ML-r2SCAN+rVV10 gives silicon hafnium tantalum oxide glass (Hf/(Si+Hf+Ta) = 0.36, Ta/(Si+Hf+Ta) = 0.12) (remark: a learned potential made the glass) a mean bond length of 1.859 Å.
ML-r2SCAN+rVV10 predicts that monoclinic W<sub>2</sub>LaTlO<sub>8</sub> [C2/c, monoclinic] has a net magnetic moment of 0.000 μB/atom.
ML-r2SCAN+rVV10 gives a film of trigonal CaMg<sub>2</sub>Sb<sub>2</sub> (0001) on tetragonal CuAlS<sub>2</sub> (110) a shortest distance across of 2.41 Å.
ML-DFT-r2SCAN predicts that orthorhombic TeMgPd [Pnma, orthorhombic] has a reflectance (dip in reflectance) of 34.2 %.
ML-r2SCAN shifted to the HSE06 gap predicts that langasite-type NbAl<sub>3</sub>Sr<sub>3</sub>Si<sub>2</sub>O<sub>14</sub> has a refractive index at 589 nm (across c) of 1.76.
ML-DFT-r2SCAN predicts that orthorhombic ordered SrSn<sub>0.5</sub>Ge<sub>1.5</sub> [Fmmm, orthorhombic] has an absorption of a small sphere in water (700 to 1350 nm) of 8.09 μm²/μm³.
ML-DFT-r2SCAN predicts that tetragonal Pd<sub>4</sub>NiGa<sub>3</sub>Al<sub>4</sub>O<sub>3</sub> [P4mm, tetragonal] has a cohesive energy with spin-orbit coupling of 4.79 eV/atom.
ML-DFT-r2SCAN gives orthorhombic PtY<sub>2</sub>Si [Amm2, orthorhombic] a longitudinal sound speed of 4.56 km/s.
ML-DFT-r2SCAN gives monoclinic Co<sub>4</sub>Si<sub>3</sub>Ni<sub>3</sub>PSe [Cm, monoclinic] a rms Fermi velocity of 3.45 ×10⁵ m/s.
ML-DFT-r2SCAN gives orthorhombic TiSc<sub>2</sub>O<sub>5</sub> [Cmcm, orthorhombic] (at 300 K) a median lifetime (heat carriers) of 8.4 ps.
ML-r2SCAN+rVV10 gives monoclinic Zn<sub>2</sub>PbBa<sub>2</sub>Te<sub>4</sub> [C2/m, monoclinic] an estimated least direct gap with spin-orbit coupling of 1.10 eV.
ML-r2SCAN+rVV10 gives orthorhombic Ca<sub>3</sub>Sr<sub>3</sub>Na<sub>2</sub>Cl<sub>14</sub> [Cmcm, orthorhombic] a Young's modulus of 34.3 GPa.
ML-DFT-HSE06 gives orthorhombic Zr<sub>2</sub>Gd<sub>2</sub>O<sub>7</sub> [Ama2, orthorhombic] a reflectance below the gap of 0.117.
ML-DFT-HSE06 gives K2HgMgF6 [Cc] an estimated least direct gap of 4.86 eV.
ML-r2SCAN+rVV10 and r2SCAN predicts that tetragonal HgCdMg<sub>2</sub>Se<sub>4</sub> [I-42m, tetragonal] has a largest thickness coupling k2 of 1.31 %.
ML-DFT-PBEsol gives trigonal Be<sub>4</sub>Fe<sub>3</sub>ScGe<sub>4</sub> [P-3m1, trigonal] a net magnetic moment of 0.001 μB/atom.
ML-DFT-r2SCAN predicts that monoclinic Sn<sub>2</sub>Au<sub>2</sub>Pd [C2/c, monoclinic] has a width of hyperbolic range of 0.000 eV.
ML-r2SCAN+rVV10 gives rhombohedral In<sub>3</sub>As<sub>4</sub>F<sub>9</sub> [R-3m, rhombohedral] a gap slope with pressure of -146 meV/GPa.
ML-r2SCAN+U+rVV10 gives monoclinic CoV<sub>2</sub>Na<sub>2</sub>I<sub>8</sub> [P2<sub>1</sub>/c, monoclinic] a hole mass (along c) of 4.4 m_e.
ML-DFT-r2SCAN gives cubic AlNi<sub>2</sub>Co<sub>2</sub>Si<sub>3</sub> [Pn-3m, cubic] a lead of parallel spins over the best other order of 9 meV per magnetic atom.
ML-DFT-HSE06 predicts that monoclinic Ti<sub>2</sub>OS<sub>3</sub> [C2/m, monoclinic] has an estimated band gap with spin-orbit coupling of 0.88 eV.
ML-r2SCAN+rVV10 with HSE06 band edges predicts that a S vacancy defect in monoclinic Rh<sub>2</sub>Na<sub>2</sub>GeS<sub>6</sub> [C2/m, monoclinic] (in the growth that favours it most) (remark: further charges may be stable) has a formation energy with Fermi level at valence band top (charge -1) of 3.58 eV.
ML-r2SCAN shifted to the HSE06 gap predicts that triclinic NbMnSbO<sub>6</sub> [P-1, triclinic] has an onset of direct absorption at 10 per μm of 3.83 eV.
ML-DFT-r2SCAN predicts that hexagonal In<sub>2</sub>BaO<sub>4</sub> [P6<sub>3</sub>22, hexagonal] has a minimum lattice thermal conductivity of 0.682 W/(m K).
ML-DFT-r2SCAN predicts that hexagonal Ti<sub>3</sub>CS [P6<sub>3</sub>mc, hexagonal] has a lowest plasmon of 20.3 eV.
ML-r2SCAN+rVV10 shifted to the HSE06 gap predicts that triclinic C<sub>18</sub>H<sub>17</sub>N<sub>3</sub>O<sub>2</sub> [P-1, triclinic] has a birefringence at 589 nm of 0.49.
ML-DFT-r2SCAN gives orthorhombic SnK<sub>2</sub>O<sub>3</sub> [Pnma, orthorhombic] (at 300 K) a lattice thermal diffusivity of 0.76 mm²/s.
ML-DFT-r2SCAN gives tetragonal Al<sub>2</sub>YPdSr [P4/nmm, tetragonal] a universal anisotropy index of 0.92.
ML-r2SCAN+rVV10 predicts that triclinic C<sub>8</sub>H<sub>10</sub>ScNO<sub>6</sub>S [P-1, triclinic] has a transverse sound speed of 2.22 km/s.
ML-DFT-r2SCAN gives HfNbSnC [P-3m1] a resistivity times mean free path along worst axis of 42.7 ×10⁻¹⁶ Ω m².
ML-r2SCAN+rVV10 gives cubic VPd<sub>3</sub>Te<sub>4</sub> [P-43m, cubic] a reflectance (550 nm) of 41.4 %.
ML-DFT-r2SCAN gives tetragonal Bi<sub>4</sub>Cu<sub>4</sub>Zr<sub>3</sub>B<sub>3</sub>P<sub>3</sub> [I-42m, tetragonal] a vibrational free energy (100 K) of 38.2 meV/atom.